crystal	functional	remark	ΔE_form [eV atom⁻¹]
a-Ta₁₆.₁W₇.₃Ti₄.₈O₇₁.₈	ML-r2SCAN+rVV10	a learned potential made the glass	-2.83
amorphous Co57B29P10Fe4	ML-DFT-r2SCAN	a learned potential made the glass	-0.09
a-GeTeSeS (atomic ratio Ge:Te:Se:S = 40:30:4:26)	ML-r2SCAN+rVV10	a learned potential made the glass	-0.08
amorphous Si66Ti16Ta11Ni7 oxide	ML-r2SCAN+rVV10	a learned potential made the glass	-2.96
a-InAgTe (atomic ratio In:Ag:Te = 31:15:54)	ML-r2SCAN+rVV10	a learned potential made the glass	-0.25
amorphous Sc38Zr36Ta14Si12	ML-DFT-r2SCAN	a learned potential made the glass	-0.07
a-SiB₀.₁₈₂N₁.₈₄₈ (ρ = 2.811 g/cm³)	ML-r2SCAN+rVV10	a learned potential made the glass	-1.04
a-La₂₀Ga₁₄.₉Ti₄.₃O₆₀.₉	ML-r2SCAN+rVV10	a learned potential made the glass	-3.10